ML-r2SCAN+rVV10 gives Cd2GeTe4 [I-42m] (at 300 K) a lattice thermal diffusivity of 1.76 mm²/s.
ML-DFT-r2SCAN predicts that ZrIrSc4Zn [P4/mmm] has a −ε1/ε2 at 633 nm of 0.21.